Surrogate-model predictions

m-HfO2, N interstitial paired with Se at a site normally held by O at nearest-neighbour distance / ML-estimated HSE06 (remark: shallow levels aren't counted) / charge transition level (+6/+5) below the conduction band minimum: 5.09 eV